None of the values below was calculated or measured; each is a machine-learned estimate of what the named method would yield. Some random noise has been added.

Within ML-predicted HSE06, the attachment energy (one extra neutral interstitial joining a neutral cluster, positive if bound) for the Li_i defect trapped by a single Be2V defect in Ge (Fd-3m) comes to 2.19 eV.
The neutral-pair binding energy (positive when the pair is more stable than its separate neutral parts) obtained with ML-predicted HSE06 for a pair of adjacent defects in hexagonal La2O3 comprising Si on the O sublattice and Br occupying one O site is 1.4 eV.
In the ML-predicted r2SCAN description of an interstitial W atom where Cr3Ge meets Ge(111) (remark: an idealized interface), the interfacial segregation energy (energy at the preferred interface site, taking the semiconductor interior as zero) is -3.5 eV.
With exchange and correlation described by ML-predicted HSE06, the binding energy for ZnS with an interstitial Li atom sitting right next to the Ti interstitial (remark: all defects neutral) is about 0.5 eV.
In this work, the neutral-state binding energy for the 1NN complex of vanadium at an interstitial site with a single Re atom replacing In in crystalline InGaZnO4, with Ga and Zn ordered in rows at the ML-predicted HSE06 level is 2.5 eV.
Entry for C at an interstitial site next to a single W interstitial in zinc-blende InP (remark: all defects neutral): ML-predicted HSE06 defect-defect binding energy = 3.15 eV.
For reference, the ML-predicted r2SCAN segregation energy (minimum dopant energy over interface sites minus its energy within the semiconductor) for Bi on the Si sublattice located at the Si(110)/Pt2Si (ThH2 type) boundary (remark: an idealized interface) is about -1.30 eV.
The predicted association energy (energy released on pairing, with all species neutral) for interstitial Ti directly beside a substitutional Ta atom in germanium, using ML-predicted HSE06, is about 1.5 eV.
Modelling the 1NN complex of Sc substituting for Si with substitutional Mo in Si with ML-predicted HSE06, one finds that the binding energy (drop in energy from two distant neutral defects to one neutral pair) is about 2.6 eV.
In this work, the best-site segregation energy (interface minus semiconductor interior) for the Al_i defect at the buried interface of WSi2-covered Ge(001) (remark: an idealized interface) at the ML-predicted r2SCAN level is about -2.4 eV.
The predicted relaxed interfacial work of separation for an interface holding Mn at an areal density of 7.7 nm^-2 between NiAl(110) and Mo5Si3(101) (W5Si3 structure) (remark: not checked against measurements), using ML-predicted r2SCAN, is about 2.9 J/m2.
Modelling Ag(111) on baddeleyite-type ZrO2(-111) with 7.5 atoms/nm² of Cl between them (remark: not checked against measurements) with ML-predicted r2SCAN, one finds that the relaxed separation work is about 0.5 J/m².
Entry for rutile-type SiO2(110) covered first with F at a dose of 1.1e15 cm^-2 and then with Bi(0001) (remark: not checked against measurements): ML-predicted r2SCAN work of separation = 1.04 J/m2.
According to ML-predicted HSE06, the defect binding energy (pair and separate parts all uncharged, positive means bound) for SiGe with substitutional Mg on the Si site sitting right next to interstitial Fe equals 1.9 eV.
Note on interstitial H at the boundary between Si(001) and a film of Au (remark: an idealized interface): segregation energy per dopant atom with ML-predicted r2SCAN is -0.7 eV.
The short answer is that the ML-predicted HSE06 defect binding energy (pair and separate parts all uncharged, positive means bound) for Y at a site normally held by Ge next to one Sc atom in an interstitial position in SiGe is 2.5 eV.
